# Properties predicted by machine learning for known or invented materials

ML-r2SCAN+rVV10 predicts that AgBOS (P2₁, monoclinic) has a hole mass of 1.0 m_e.

ML-r2SCAN+rVV10 with HSE06 band edges predicts that nitrogen on the sulfur site (N_{S}) in Li₂Sc₃AsS₄ (R3̄m, rhombohedral) (remark: further charges may be stable) has a transition level above valence band (+1/0) of 0.0 eV.

ML-r2SCAN+rVV10 predicts that KPHSe₃ (C2/m, monoclinic) has a mean electron mass of 0.4 m_e.

ML-r2SCAN+rVV10 predicts that the tetragonal MoO₂(100)/Co₂AlSi₂(0001) interface (remark: this method failed a lab check) has a work of separation of 1.6 J/m².